Predictions of a model fitted to DFT for known or invented materials.

We ran ML-r2SCAN on Ti3Si (space group Fm-3m) and found that its α_V/3 at 300 K is 9.2 ppm/°C.

When LiGa (space group Pnma) is calculated with ML-r2SCAN, the α_V/3 at 300 K is 25.9 ppm/°C.